Wherever a method is named below, the value is a machine-learned estimate of what it would give, not a calculation or measurement. Some random noise has been added.

For a layer of Sn(100) on a substrate of ruthenium diboride-type RuB2(110) with H at a dose of 3.6e14 cm^-2 sandwiched between them (remark: this method has passed no lab check, and failed one on pairs that react), the work of separation after relaxation expected from ML-estimated r2SCAN+rVV10 is 1.44 J/m2.
The ML-estimated r²SCAN value of the work of separation (relaxed, with the impurity staying on whichever surface gives the lower energy) for Al(001) on Al-terminated aluminium diboride-type AlB2(0001) with 8.6e14 atoms/cm² of Mn between them (remark: not checked against measurements) is about 3.1 J/m2.
If ML-estimated r2SCAN+rVV10 is used for orthorhombic perovskite-type LaGaO3(010) coated with Au(111), with H impurities at 5.0e14 cm⁻² at the boundary (remark: this method failed a lab check: a work of adhesion's change between two substrates), the resulting relaxed separation work is 0.5 J/m2.
The work of separation after relaxation that ML-estimated r2SCAN+rVV10 assigns to the Ir(111)/rock salt-type SrO(110) boundary decorated with F at 0.59 monolayer coverage (remark: this method failed a lab check: a work of adhesion's change between two substrates) is 1.63 J/m2.
In the case of the Cd(0001)-on-FeSi-type RhSi(001) interface carrying 9.2 atoms/nm² of F (remark: not checked against measurements), the interfacial work of separation (both surfaces relaxed, impurity retained by the one that binds it more strongly) from ML-estimated r²SCAN is about 0.51 J/m2.
Method: ML-estimated r2SCAN+rVV10; property: relaxed separation energy per unit area; structure: the interface between Nb(110) and ZrO2(210) (polar orthorhombic hafnia type) containing F at 0.40 monolayer coverage (remark: this method failed a lab check: a work of adhesion's change between two substrates); value: about 1.46 J/m2.
[ML-estimated r2SCAN+rVV10] The work of separation (relaxed, with the impurity staying on whichever surface gives the lower energy) for the TiN(001)-on-fluorite-type SrF2(110) interface carrying N impurities at 4.3e14 cm⁻² (remark: this method failed a lab check: a work of adhesion's change between two substrates) is 0.7 J/m2.
We report the ML-estimated r2SCAN+rVV10 film-substrate work of separation (including relaxation, with the impurity remaining on the surface where it is more stable) for Sb(0001) bonded to bixbyite-type Sc2O3(110) with N at 3/4 monolayer coverage in between (remark: this method failed a lab check: a work of adhesion's change between two substrates) as 0.46 J/m2.
